Predictions of a model fitted to DFT for known or invented materials:

ML-r²SCAN predicts that Pd3Pb on AlGaN2(000-1) has an interface energy of 1.77 J/m².